Approximate values: calculated results with some random noise added.

With exchange and correlation described by approximate r2SCAN (VASP, relaxed, k points: 4), the energy of segregation from the bulk for In for Si in plane 3 (site 1, with 2 Ge and 2 Si as neighbours) at a contact of amorphous Ti0.50(Si,Ge)0.50 on Si0.5Ge0.5, wide sample 1 is about -0.16 eV.
The approximate r2SCAN+rVV10 with HSE06 band edges data give the valence band offset Ev(Mg₂Ge) − Ev(InF₃) for InF₃(011̄2) [R3̄c] with a Mg₂Ge(110) [Fm3̄m] overlayer as about 6.18 eV.
We consider Mg on Al's site next to a vacancy of La in rhombohedral LaAlO3 (R-3c), for which the approximate HSE association energy (Mg_{Al}′ + V_{La}′′ -> (Mg_{Al}–V_{La})′′′, positive if bound) is about 0.03 eV.
Method: approximate r²SCAN; property: segregation energy normalized by the number of defects; structure: a (101̄1) GB in Ru with C inserted in interstice 3; value: -0.83 eV.
Estimated peak energy of the highest guest-atom jump for diffusion of the Mg_{Al}-V_{Al} complex in wurtzite aluminum nitride (4- charge state) (remark: The guest and the vacancy have formal charges of one sign, so they may repel, and be kept together only by the definition) (approximate HSE): 1.26 eV.
The value we adopt for the approximate r2SCAN+rVV10 with HSE06 band edges conduction band offset Ec(ZrS₃) − Ec(GeI₂) of the 2D heterostructure ZrS₃/GeI₂ is -0.65 eV.
Estimated association energy (neutral pair from neutral constituents, positive if bound) for substitutional Ga on the In site neighboring substitutional Si on the In site in c-indium oxide (approximate HSE): about 0.62 eV.
Density functional theory with approximate HSE puts the charge-state transition level (0/−1) under the CBM for substitutional C on the Si site neighboring Na in an interstitial position in α-quartz silica (remark: the host may rearrange around C_Si–Na_i(-1); C_Si–Na_i can rearrange into a lower defect) at 1.14 eV.
Approximate HSE association energy (neutral pair from neutral constituents, positive if bound) for Be on Ga's site next to a vacancy of As in zinc-blende GaAs (F-43m) (remark: v_As can rearrange into a lower defect): about 1.2 eV.
In the case of Y on Sn's site next to interstitial H in alpha-SnO (P4/nmm), the association energy (neutral pair from neutral constituents, positive if bound) from approximate HSE is about 1.61 eV.
The approximate r²SCAN data give the migration energy in the (0 0 1) plane for S migration by the vacancy mechanism in AlN (P63mc, wurtzite, on N's site, paired with a vacancy of N, charge +2) (remark: The guest and the vacancy have formal charges of one sign, so they may repel, and be kept together only by the definition) as 4.93 eV.
In the case of Si₀.₂₅Ge₀.₇₅/Si₀.₀₉₃₇₅Ge₀.₉₀₆₂₅ grown on Si₀.₂₅Ge₀.₇₅(001), the conduction band offset Ec(Si₀.₀₉₃₇₅Ge₀.₉₀₆₂₅) − Ec(Si₀.₂₅Ge₀.₇₅) from approximate HSE06+SOC is about -0.01 eV.
[approximate r²SCAN] The lowest obtained energy ΔE_min at 4.35 Å defect spacing and charge +3, measured from the closest-pair configuration for substitutional N on the C site neighboring substitutional S on the C site in 4H-silicon carbide is -0.3 eV.
Density functional theory with approximate HSE puts the association energy (p-type limit, EF = Ev, positive if bound) for H in an interstitial position neighboring H in an interstitial position in rutile tin dioxide at -0.01 eV.
The short answer is that the approximate r2SCAN+rVV10 work per unit area to rigidly separate the interface for 1L-InSe in contact with RhTe₂ is about 0.6 J m⁻².
Within approximate HSE, the E(impurity in Ge) − E(impurity in Si) for substitutional S on Ge or Si sites at the Ge/Si(001) interface (areal density 1.69 × 10¹⁴ cm⁻²) comes to about 0.0 eV.
For an interstitial oxygen impurity at the film-substrate interface of Si₀.₅Ge₀.₅ on Si(001) (areal density 1.69 × 10¹⁴ cm⁻²) (remark: the alloy is an ordered stand-in), the approximate r²SCAN E_rel of the interface interstitial vs. the main interface site is -0.04 eV.
